tetragonal BiOCl(001) on top of delafossite CuCrO2(1-102) | ML-r2SCAN+rVV10 (remark: this method failed a lab check) | work of separation 0.46 J/m²
monoclinic Ca2O(OH)2 in C2/m | ML-r2SCAN | hole mass 2.58 m_e
Zr3Au deposited on BAs(001) | ML-r2SCAN | interface energy 0.01 J/m²
orthorhombic SrCu2OSe in Cmcm | ML-r2SCAN | estimated band gap 0.68 eV
triclinic Ca3MoN4 in P-1, (102) surface plane | ML-PBEsol | surface energy 0.92 J/m2
Zn(10-10)–1L HfSe2 interface | ML-r2SCAN+rVV10 | unrelaxed work of separation 0.43 J/m²
rhombohedral MgTiO3(0001) on top of orthorhombic Sc2S3(001) | ML-r2SCAN+rVV10 (remark: this method failed a lab check) | work of separation 1.25 J/m²
amorphous Sc0.5B0.5O0.6N0.6 on SiGe3 | ML-r2SCAN with hybrid band edges (remark: a learned potential made the glass; this method failed a lab check) | electron barrier 2.20 eV